ML estimates for materials that may not exist (not calculations).

At the ML-r²SCAN+rVV10 with HSE06 band edges level, the CuPd(110)/beryllium oxide (11$\bar{2}$0) (wurtzite type) interface shows an electron barrier of 5.46 eV.
At the ML-r²SCAN+rVV10 with HSE06 band edges level, the Cu$_3$Au(111)/lithium fluoride (110) (rock salt type) interface shows an electron barrier of 6.16 eV.